Estimates, from a fitted model

Columns: ML-estimated band gap energy [electron volts]; ML-estimated incompressibility [GPa]; ML-estimated Debye temperature [K]
Cd3Na4Sb2As8S20 2.00 25.8 220
Rb0.18K2.82GeO2H3S3 3.82 19.6 240
V2CrCsO7 1.86 54 360
Zn3P1.7Nb0.3S8 2.74 36.2 290
RuBiSe 0.33 109 300
AlVBa2O6 2.83 112 440
BiV2LaO8 2.62 100 330
K4Ag9(BiS3)4 1.44 31.2 170
Sn2Ag3SF5 2.74 29.8 150
Cu0.8Fe0.2O 1.75 132 360
GaNa5Se4 2.80 26.4 220
InSiAgSe4 2.17 36.5 200
Bi2Se2.7S0.3 0.42 42.0 180
Sr3Al(PO4)3 7.21 83 470
NiYSrS3 [Cmcm] 1.57 64 310
Eu2HNbO6 3.37 130 390